La₄Si₂Se₇S₃ (No. 9)
functional: ML-HSE06
electronic permittivity: 6.6

LaOBr (lanthanum oxybromide) (No. 129)
functional: ML-HSE06
electronic permittivity: 4.1

Ra₇SrGa₈Sn₂Se₂₄ (No. 114)
functional: ML-r²SCAN and r²SCAN+rVV10
electronic permittivity: 5.9

LaIrO₃ (No. 62)
functional: ML-HSE06
electronic permittivity: 6.6

Cs₆PtGa₄S₁₀ (No. 2)
functional: ML-r²SCAN
electronic permittivity: 3.8

Al₂VF₉ (No. 164)
functional: ML-r²SCAN+U and HSE06
electronic permittivity: 2.0

Zn3V2O8 (R-3m)
functional: ML-HSE06
electronic permittivity: 4.3

Ba₃PON₃ (No. 198)
functional: ML-HSE06
electronic permittivity: 4.6

Rb₂AgPaTe₄ (No. 70)
functional: ML-r²SCAN
electronic permittivity by r2SCAN: 6.8

Mg4O3S (I-42m)
functional: ML-r²SCAN
electronic permittivity by r2SCAN: 3.2

K₃RbSr₂Pa₆V₂O₂₄ (No. 123)
functional: ML-HSE06
electronic permittivity: 3.7

Ba4GeSe2 (I-42d)
functional: ML-r²SCAN and r²SCAN+rVV10
electronic permittivity: 9

CaCrO₄ (calcium chromate) (No. 63)
functional: ML-r²SCAN
electronic permittivity by r2SCAN: 3.3

Mg2GaAsN4 (Pmn21)
functional: ML-HSE06
electronic permittivity: 4.5

Fe₄GeO₈ (No. 2)
functional: ML-r²SCAN and HSE06
electronic permittivity: 4.7

Y₂HfGeTe₆ (No. 12)
functional: ML-r²SCAN
electronic permittivity: 12